# Neural-network predictions for possibly hypothetical materials (not first-principles results)

[ML-r2SCAN+rVV10] Hg2SeS in Cm, (010) surface: E_surf = 0.29 J m⁻²
[ML-r²SCAN] tetragonal K9Na3Pt8O16 in P-4n2, (112) surface: E_surf = 0.68 J m⁻²
[ML-r2SCAN+rVV10] In4S3 in I212121, (011) surface: E_surf = 0.40 J m⁻²
[ML-r²SCAN] orthorhombic RbAgHfS3 in Cmcm, (131) surface: E_surf = 0.42 J m⁻²
[ML-LDA] orthorhombic W3N in Pnma, (021) surface: E_surf = 3.19 J m⁻²
[ML-r²SCAN] rhombohedral Ti5Ni3 in R-3m, (10-14) surface: E_surf = 2.11 J m⁻²
[ML-r²SCAN] monoclinic AgZn2 in C2/m, (001) surface: E_surf = 0.88 J m⁻²
[ML-r²SCAN] monoclinic Y3LuTa12O36 in Cm, (010) surface: E_surf = 1.27 J m⁻²
[ML-r²SCAN] orthorhombic ScFe6Ir6 in Immm, (001) surface: E_surf = 2.43 J m⁻²
[ML-r²SCAN] monoclinic Ba2GdBiO6 in P2_1/c, (10-1) surface: E_surf = 1.08 J m⁻²
[ML-r²SCAN] Zn3Si2P2S4 in I-42d, (001) surface: E_surf = 0.79 J m⁻²
[ML-r²SCAN] tetragonal Li2V6Si2Ge3B20 in I-4m2, (112) surface: E_surf = 2.06 J m⁻²
[ML-r²SCAN] tetragonal FeCo2Rh2 in P4/m, (110) surface: E_surf = 2.40 J m⁻²
[ML-r²SCAN] orthorhombic Cu2SiTi3 in Pnnm, (101) surface: E_surf = 1.99 J m⁻²
[ML-r2SCAN+rVV10] monoclinic B5Te6 in C2/m, (100) surface: E_surf = 0.15 J m⁻²
[ML-r²SCAN] trigonal Zr4Fe7Co in P-3m1, (10-12) surface: E_surf = 2.44 J m⁻²